Surrogate-model predictions

bulk hexagonal BN, F_N substitution paired with interstitial O; ML-predicted HSE06 (remark: shallow levels aren't counted); transition level above valence band (+1/0) 1.75 eV
Hf0.5Zr0.5O2 in hafnia's polar orthorhombic form, with Hf and Zr in alternate (001) planes, Zr vacancy in the first coordination shell of one Zn atom in place of a host Hf atom; ML-HSE06 (remark: shallow levels aren't counted); transition level above valence band (-2/-3) 1.98 eV
β-Ga2O3 (C2/m), nearest-neighbour configuration of the K interstitial and N on the O sublattice; surrogate HSE06 (remark: shallow levels aren't counted); transition level above valence band (+1/0) 1.93 eV
wurtzite AlN, hydrogen atom at an interstitial site beside an iron atom at an interstitial site; surrogate HSE06 (remark: shallow levels aren't counted); position of the 0/-1 level above the VBM 4.36 eV
molybdenite (MoS2) (P63/mmc), Cl interstitial beside Mg replacing a Mo atom; ML-predicted HSE06 (remark: shallow levels aren't counted); transition level above valence band (+1/0) 0.06 eV
3C-SiC (F-43m), Be_Si-Sc_Si pair; estimated HSE06 (remark: shallow levels aren't counted); ε(-1/-2) − E_V 1.28 eV
α-Al2O3, Al interstitial and substitutional Sn on the Al site side by side; ML-HSE06 (remark: shallow levels aren't counted); transition level above valence band (+2/0) 6.52 eV
hexagonal La2O3, Mn substituting for La next to an O_i interstitial; ML-predicted HSE06 (remark: shallow levels aren't counted); location of ε(+2/+1) above the valence band edge 0.77 eV
zinc-blende GaP, 1NN complex of the V_P defect with interstitial Cl; ML-estimated HSE06 (remark: shallow levels aren't counted); -1/-2 level relative to the VBM 1.66 eV
HfO2 (Pca21), N at a site normally held by O immediately neighbouring N on the O sublattice; estimated HSE06 (remark: shallow levels aren't counted); transition level for +4/+3 relative to the VBM 1.53 eV
monoclinic ZrO2, Se_O substitutional defect and one C atom in place of a host O atom on neighbouring sites; estimated HSE06 (remark: shallow levels aren't counted); E(+6/+4) − E_VBM 2.54 eV
zircon-type HfSiO4, nearest-neighbour pair of substitutional Sn on the Hf site and Mg substituting for Si; ML-estimated HSE06 (remark: shallow levels aren't counted); ε(0/-1) above the valence band maximum 1.47 eV